Surrogate-model predictions

* ZrO2, As(O) diffusing via V(O) with charge -1, monoclinic: estimated r2SCAN migration barrier 2.9 eV